Estimates from a network trained on simulations for known or invented materials

[ML-r2SCAN+U] PtSiO3 (space group P-1), (01-1) surface: ionization energy = 6.33 eV
[ML-r2SCAN with hybrid band edges] interface between a-B0.5Hf0.5O1.5N0.17 and 4H-SiC (remark: a learned potential made the glass; this method failed a lab check): CBO (B0.5Hf0.5O1.5N0.17 − 4H-SiC) = 1.37 eV
[ML-r2SCAN meta-GGA] CuSe2 on c-BN(110): γ_int = 3.20 J m⁻²
[ML-r2SCAN meta-GGA] Ca2La2YbHg3 (space group No. 12): G = 17.9 GPa